Compound, Symmetry, System, Method, Remark, Result
trigonal Cu3 La1 Se3, P-31m, vacant Cu site, ML-HSE, further charges may be stable, transition level above valence band (+1/0) 0.01 eV
monoclinic Ag3 O4 Ta1, C2/c, "neutral vacant Ta site, Ta-rich growth conditions", ML-r²SCAN, -, formation energy 12.89 eV
NiPd4Se, I4/mmm, -, ML-r²SCAN, -, shear modulus 40.4 GPa
amorphous Al14Hf11.3Nb8.9O65.8, -, -, ML-r²SCAN+rVV10, a learned potential made the glass, formation energy -3.28 eV/atom